Rough figures, taken from calculations and perturbed at random.

Question: For a hydrogen–oxygen defect pair (H_i–O_N) in N2 O1 Si2 (Cmc21) (remark: O_N–H_i(+2) is lower with its parts further apart), what is the (0/+2) defect level below the bottom of the conduction band in approximate hybrid DFT (HSE06)? Answer: about 4.6 eV.
Property: most negative segregation energy; system: Rh in Ag at 900 K; approximate DFT (r2SCAN) value: -0.06 eV.
The approximate DFT (r2SCAN) functional places the per-defect segregation energy for the B-doped W Σ7(123) grain boundary (interstitial site 2) at -3.23 eV.
The short answer is that the approximate hybrid DFT (HSE06) 2D migration barrier in the (0 0 1) plane for Ge migration by the vacancy mechanism in SiC (P63mc, 4H, on Si's site, paired with a vacancy of Si, charge -2, unpaired electrons: 2) is 3.05 eV.
